Estimates for ideal, clean interfaces

## film of hexagonal AuSn(0001) on hexagonal Na3As(0001)
ML-predicted r2SCAN+rVV10 results
remark: this method failed a lab check: work of separation
ideal work of separation (W_sep): 1.84 J m⁻²

## I4/m Ta4N5(001) on I41/amd Zr9S2(001)
ML-predicted r2SCAN+rVV10 results
ideal work of separation (W_sep): 3.34 J m⁻²

## film of body-centered cubic Mo(110) on tetragonal Ta5Si3(211)
ML-predicted r2SCAN+rVV10 results
ideal work of separation (W_sep): 4.84 J m⁻²

## film of cubic InP(100) on tetragonal Cu2ZnGeS4(001)
ML-predicted r2SCAN+rVV10 results
ideal work of separation (W_sep): 0.93 J m⁻²

## Pm-3m YAg(111) on R-3m TlBiTe2(0001)
ML-predicted r2SCAN+rVV10 results
remark: this method failed a lab check: work of separation
ideal work of separation (W_sep): 1.86 J m⁻²

## film of B2 LiTl(111) on cubic Sc3InN(111)
ML-predicted r2SCAN+rVV10 results
ideal work of separation (W_sep): 1.78 J m⁻²

## film of tetragonal MoO2(100) on full-Heusler Co2FeAl(110)
ML-predicted r2SCAN+rVV10 results
ideal work of separation (W_sep): 1.73 J m⁻²

## Fm-3m ScSe(100) on P63/mmc Hf(0001)
ML-predicted r2SCAN+rVV10 results
ideal work of separation (W_sep): 2.14 J m⁻²

## I-4 ZnGa2S4(100) on P-31m CaSb2O6(10-12)
ML-predicted r2SCAN+rVV10 results
ideal work of separation (W_sep): 0.96 J m⁻²

## film of cubic Fe3O4(100) on inverse perovskite Ti3InN(100)
ML-predicted r2SCAN+rVV10 results
ideal work of separation (W_sep): 4.12 J m⁻²

## NiAl(110) bonded to MgTiO3(10−14) (ilmenite type)
ML-predicted r2SCAN+rVV10 results
remark: this method failed a lab check: a work of adhesion's change between two substrates
separation work: 1.19 J m⁻²

## Fm-3m Au(100) on P-3m1 SrZn2P2(10-11)
ML-predicted r2SCAN+rVV10 results
remark: this method failed a lab check: work of separation
ideal work of separation (W_sep): 1.25 J m⁻²

## Pb(001) bonded to ZrSiO4(101) (zircon type)
ML-predicted r2SCAN+rVV10 results
remark: this method failed a lab check: a work of adhesion's change between two substrates
separation work: 0.76 J m⁻²

## I4/mmm Th2N2Te(101) on Fd-3m Ge(111)
ML-predicted r2SCAN+rVV10 results
ideal work of separation (W_sep): 1.19 J m⁻²

## film of monoclinic CoGe(001) on cubic AlP(110)
ML-predicted r2SCAN+rVV10 results
remark: this method failed a lab check: work of separation
ideal work of separation (W_sep): 2.13 J m⁻²

## film of ReO3-type ScF3(100) on tetragonal KN3(112)
ML-predicted r2SCAN+rVV10 results
ideal work of separation (W_sep): 0.88 J m⁻²

## film of cubic Ca3SnO(110) on orthorhombic perovskite BaPbO3(121)
ML-predicted r2SCAN+rVV10 results
ideal work of separation (W_sep): 2.52 J m⁻²

## film of cubic MgAu(110) on hexagonal Nb3S4(10-10)
ML-predicted r2SCAN+rVV10 results
ideal work of separation (W_sep): 1.64 J m⁻²

## I4/mcm Cr5B3(001) on Pm-3m ZrIr3(100)
ML-predicted r2SCAN+rVV10 results
ideal work of separation (W_sep): 6.76 J m⁻²

## film of cubic Ir(111) on tetragonal Zr2Si(101)
ML-predicted r2SCAN+rVV10 results
ideal work of separation (W_sep): 4.9 J m⁻²

## film of cubic LuPd(110) on cubic TlBr(100)
ML-predicted r2SCAN+rVV10 results
remark: this method failed a lab check: work of separation
ideal work of separation (W_sep): 0.86 J m⁻²

## film of TaN(11-20) (P-62m) on tetragonal SnF4(001)
ML-predicted r2SCAN+rVV10 results
remark: this method failed a lab check: work of separation
ideal work of separation (W_sep): 0.32 J m⁻²

## film of face-centered cubic Ac(111) on 4H SiC(0001)A
ML-predicted r2SCAN+rVV10 results
remark: this method failed a lab check: work of separation
ideal work of separation (W_sep): 3.31 J m⁻²

## film of hexagonal Pt2Ge(10-10) on orthorhombic AlInN2(010) [wurtzite (10-10)]
ML-predicted r2SCAN+rVV10 results
remark: this method failed a lab check: work of separation
ideal work of separation (W_sep): 2.43 J m⁻²